Machine-learning estimates, not calculations

WC-type MoP(0001) deposited on rhombohedral NaYS2(10-14)
functional: ML-r2SCAN+rVV10
remark: this method failed a lab check: work of separation
work of separation: 1.71 J/m²

Ibam V6Si5(010) on Fm-3m RbI(100)
functional: ML-r2SCAN+rVV10
remark: this method failed a lab check: work of separation
work of separation: 0.38 J/m²

rhombohedral LaAlO3(01-12) deposited on spinel MgIn2S4(100)
functional: ML-r2SCAN+rVV10
work of separation: 1.11 J/m²

hexagonal Zr(0001) deposited on PbFCl-type LaSF(001)
functional: ML-r2SCAN+rVV10
remark: this method failed a lab check: work of separation
work of separation: 2.15 J/m²

trigonal TiSe2(0001) deposited on γ′-Cu3Al(100)
functional: ML-r2SCAN+rVV10
work of separation: 0.99 J/m²

bcc Mo(111) deposited on MoSi2-type TaNi2(110)
functional: ML-r2SCAN+rVV10
work of separation: 4.97 J/m²

tetragonal Ta2Ni(211) deposited on monoclinic TaS3(10-1)
functional: ML-r2SCAN+rVV10
work of separation: 2.75 J/m²

δ-NbN(100) deposited on hexagonal TaB2(0001)
functional: ML-r2SCAN+rVV10
work of separation: 3.17 J/m²